Neural-network predictions for real and hypothetical materials.

| crystal | method | remark | CBO (barrier for electrons) [eV] |
|---|---|---|---|
| amorphous La2Zn2O5/GaN gate stack | ML-r2SCAN with hybrid band edges | a learned potential made the glass; this method failed a lab check | 0.73 |